Predictions of a model fitted to DFT for possibly hypothetical materials.

crystal; space group; functional; modulus of elasticity in shear [GPa]
Pd6AlP2; P-62m, #189; ML-r2SCAN meta-GGA; 40.5